Estimates, from a fitted model

Columns: ML-estimated thermal conductivity κ [W/(m K)]; ML-estimated bulk modulus [GPa]; ML-estimated atomic volume [Å³]; ML-estimated formation enthalpy [eV/atom]; ML-estimated Debye temperature [K]
Cr0.04Dy1.96ZnS4 2.41 74 23.5 -1.92 280
Y2Zr2O7 (yttrium zirconate) [Fd-3m, cubic] 2.18 170 13.09 -3.84 579
Bi2Te2.67Se0.33 1.06 37 33.3 -0.18 162
Bi4Rb6O9 1.09 26 22.6 -1.47 173
Na2WBr4O4 0.89 19 22.5 -1.44 171
SnAlF5 1.70 31 14.08 -3.17 309
SbVOCl8 0.81 9 26.5 -1.10 156
Cd2Ge [Fm-3m, cubic] 17.6 59 22.8 0.01 230
F6SrZr [P2/c, monoclinic] 2.05 49 14.04 -4.11 323
LuYNa2F8 3.42 76 12.66 -4.00 369
TiMnP 10.7 160 12.98 -1.00 568
Ba5Sb3O12F 1.55 80 17.09 -2.65 325
KPrW2S8 1.26 31 25.0 -1.05 193
CrHoS2O 2.74 110 15.94 -2.17 359
AgRbS 0.81 26 27.3 -0.79 178
Sr2Cd2Sn3 5.3 42 29.0 -0.48 204
KHo2Ag3Te5 0.63 38 29.7 -0.96 170
Ba1.21La0.001F1.79 14.0 48 21.7 -3.72 233
Ho6Sb2Os [P-62m, hexagonal] 2.78 71 26.1 -0.75 213
Ca2.858Ba0.1Mn0.003Fe0.099Al1.94Si3O12 6.7 170 10.51 -3.41 801
KLuS2O8 2.36 44 13.49 -2.35 332
Y6FeBi2 1.42 59 27.8 -0.56 221
Cu3Sb0.4Sn0.6S4 2.16 70 19.46 -0.37 288
Bi2MgS4 [C2/m, monoclinic] 1.03 40 24.7 -0.68 213
Ge2As2Se5 0.93 32 24.2 -0.25 211
Bi6Ni3I4O22 1.09 69 14.75 -0.96 263
Eu2Co12P7 3.10 170 12.53 -0.73 430
Bi6ErK9I18Cl12 0.293 15 38.2 -1.22 125
Ce2Mg2.27Pd0.73 [P4/mbm] 5.3 44 26.8 -0.35 210
Mo5Br7 1.04 18 25.9 -0.66 140
SnLiBaS4 1.20 29 25.9 -1.35 232
BiCuCl2O 0.79 51 18.91 -1.02 213